Output of a DFT surrogate for real and hypothetical materials (not simulated directly)

* bilayer ThTiSe4: ML-r²SCAN+rVV10 (remark: this method failed a lab check) work of separation 0.299 J m⁻²
* bilayer NbOBr2: ML-r²SCAN+rVV10 (remark: this method failed a lab check) work of separation 0.226 J m⁻²
* bilayer NiPHS3: ML-r²SCAN+rVV10 (remark: this method failed a lab check) work of separation 0.264 J m⁻²
* bilayer KF(H2O)2: ML-r²SCAN+rVV10 (remark: this method failed a lab check) work of separation 0.563 J m⁻²
* bilayer FeCl2: ML-r²SCAN+rVV10 (remark: this method failed a lab check) work of separation 0.207 J m⁻²
* bilayer Ta2CuSe4: ML-r²SCAN+rVV10 (remark: this method failed a lab check) work of separation 0.390 J m⁻²
* bilayer WI3: ML-r²SCAN+rVV10 (remark: this method failed a lab check) work of separation 0.229 J m⁻²
* bilayer Nb2PdS6: ML-r²SCAN+rVV10 (remark: this method failed a lab check) work of separation 0.350 J m⁻²
* bilayer Ti3Se4: ML-r²SCAN+rVV10 (remark: this method failed a lab check) work of separation 0.361 J m⁻²
* bilayer HfP3: ML-r²SCAN+rVV10 (remark: this method failed a lab check) work of separation 0.412 J m⁻²
* bilayer NiHfSe: ML-r²SCAN+rVV10 (remark: this method failed a lab check) work of separation 0.390 J m⁻²
* bilayer LuPS4: ML-r²SCAN+rVV10 (remark: this method failed a lab check) work of separation 0.228 J m⁻²
* bilayer TaSe: ML-r²SCAN+rVV10 (remark: this method failed a lab check) work of separation 0.500 J m⁻²
* bilayer Zr2SiAsTe2: ML-r²SCAN+rVV10 (remark: this method failed a lab check) work of separation 0.412 J m⁻²
* bilayer Mg2Al2Se5: ML-r²SCAN+rVV10 (remark: this method failed a lab check) work of separation 0.239 J m⁻²
* bilayer Ni2NbTe2: ML-r²SCAN+rVV10 (remark: this method failed a lab check) work of separation 0.376 J m⁻²
* bilayer NbNiTe5: ML-r²SCAN+rVV10 (remark: this method failed a lab check) work of separation 0.351 J m⁻²
* bilayer NaInCl4O12: ML-r²SCAN+rVV10 (remark: this method failed a lab check) work of separation 0.327 J m⁻²
* bilayer MoAg2S4: ML-r²SCAN+rVV10 (remark: this method failed a lab check) work of separation 0.247 J m⁻²
* bilayer Bi2SO6: ML-r²SCAN+rVV10 (remark: this method failed a lab check) work of separation 0.433 J m⁻²
* bilayer VFe4O4F(H2O)2: ML-r²SCAN+rVV10 (remark: this method failed a lab check) work of separation 0.633 J m⁻²
* bilayer OsCl3: ML-r²SCAN+rVV10 (remark: this method failed a lab check) work of separation 0.234 J m⁻²
* bilayer CuI: ML-r²SCAN+rVV10 (remark: this method failed a lab check) work of separation 0.255 J m⁻²
* bilayer ZrTe3: ML-r²SCAN+rVV10 (remark: this method failed a lab check) work of separation 0.376 J m⁻²
* bilayer CoPH3F3: ML-r²SCAN+rVV10 (remark: this method failed a lab check) work of separation 0.284 J m⁻²
* bilayer HgPSe3: ML-r²SCAN+rVV10 (remark: this method failed a lab check) work of separation 0.272 J m⁻²
* bilayer La2PBr2: ML-r²SCAN+rVV10 (remark: this method failed a lab check) work of separation 0.203 J m⁻²
* bilayer YAgP2Se6: ML-r²SCAN+rVV10 (remark: this method failed a lab check) work of separation 0.249 J m⁻²
* bilayer TaFeS4: ML-r²SCAN+rVV10 (remark: this method failed a lab check) work of separation 0.339 J m⁻²
* bilayer NbHfS4: ML-r²SCAN+rVV10 (remark: this method failed a lab check) work of separation 0.324 J m⁻²
* bilayer Ca(OH)2(H2O): ML-r²SCAN+rVV10 (remark: this method failed a lab check) work of separation 0.580 J m⁻²
* bilayer ZnGa2S4: ML-r²SCAN+rVV10 (remark: this method failed a lab check) work of separation 0.383 J m⁻²